Estimates, from a fitted model

ML-estimated indentation hardness [GPa]:
ScSi3 is 6.3
Ir4 Tl5 is 3.04
Cd0.96Fe0.015Mn0.029Sb0.95Sc0.05S0.996 is 1.81
Sc0.55Nb0.45Fe2 is 9.3
YN0.6956S0.2444 is 11.0
Ce1 Rh1 Sb3 Y1 is 3.39
S7 Sn2 Yb2 is 3.13
Ti0.56Sr0.44B6 is 35.3
VO0.0876C0.7884 is 18.8
cubic As4 Sn3 [Fd-3m] is 2.47
Al2 Nb3 is 10.8
ordered HfSn0.5Si0.5 is 5.9
AlCr2O is 6.8
Ta0.9Re0.1 is 4.19
Mo3 S11 Sc2 Ti1 is 3.73
VBAu [Cmcm] is 8.3
YbMn2Bi2 is 1.78
Pd0.0023Pt0.9977 is 0.51